These calculated values have been blurred a little, so none is exact.

The value we adopt for the approximate r2SCAN metastable (+/2+) level relative to the valence band maximum of a nearest-neighbor P(In)–P(In) pair in cubic indium monophosphide (F-43m) is about 0.79 eV.
For a system consisting of a nearest-neighbor Mg(Zr)–Sr(Zr) pair in monoclinic zirconium(IV) oxide (remark: the host may rearrange around Mg_Zr–Sr_Zr(-2)), the approximate HSE06 metastable (3−/2−) level relative to the valence band maximum is about 2.64 eV.
In approximate HSE06, the metastable (4+/5+) level relative to the valence band maximum associated with a nearest-neighbor C(N)–In(Ga) pair in wurtzite gallium mononitride (remark: C_N–In_Ga(+5) may not be converged) is 0.70 eV.
[approximate r2SCAN] The metastable (−/0) level relative to the valence band maximum for a nearest-neighbor C(O)–Si(Hf) pair in hafnium(IV) oxide (Pca21) is 2.65 eV.
According to approximate HSE06, the metastable (0/+) level relative to the valence band maximum for an O(i) center in m-zirconium(IV) oxide equals about 1.40 eV.
In the approximate HSE06 description of a nearest-neighbor v(O)–H(i) pair in corundum (aluminum(III) oxide), the metastable (2+/3+) level relative to the valence band maximum is 3.58 eV.
What does approximate r2SCAN give for the metastable (−/0) level relative to the valence band maximum of Ga on Ge's site next to a vacancy of O in rutile GeO2 (P42/mnm)? about 2.22 eV.
Note on a nearest-neighbor Sn(Ga)–v(Ga) pair in indium gallium zinc oxide (P2/m, an ordered alloy): metastable (−/0) level relative to the valence band maximum with approximate r2SCAN is about 0.31 eV.
The metastable (−/0) level relative to the valence band maximum that approximate r2SCAN assigns to Si on Ga's site next to a vacancy of In in InGaZnO4 (P2/m, an ordered alloy) (remark: Si_Ga–v_In(0) can rearrange into a lower defect; Si_Ga–v_In can rearrange into a lower defect) is about -0.06 eV.
If you need the metastable (0/+) level relative to the valence band maximum for a nearest-neighbor Al(Zn)–O(i) pair in indium gallium zinc oxide (P2/m, an ordered alloy), approximate HSE06 gives about 1.92 eV.
The short answer is that the approximate r2SCAN metastable (4−/3−) level relative to the valence band maximum for a nearest-neighbor Mg(Hf)–Ta(Hf) pair in hafnium zirconate (Pc, an ordered alloy) is 4.62 eV.
The short answer is that the approximate r2SCAN metastable (−/0) level relative to the valence band maximum for an O(N) center in sinoite (disilicon dinitride oxide) is 3.81 eV.
What does approximate r2SCAN give for the metastable (0/+) level relative to the valence band maximum of a nearest-neighbor C(O)–Ti(Ga) pair in β-gallium sesquioxide (C2/m)? 2.0 eV.
In approximate HSE06, the metastable (+/2+) level relative to the valence band maximum associated with a nearest-neighbor Te(As)–H(i) pair in B3 aluminium arsenide (remark: Te_As–H_i(+2) is lower with its parts further apart) is about 1.4 eV.
Question: For a C(O) center in hexagonal lanthanum sesquioxide (P-3m1), what is the metastable (0/+) level relative to the valence band maximum in approximate HSE06? Answer: 3.0 eV.
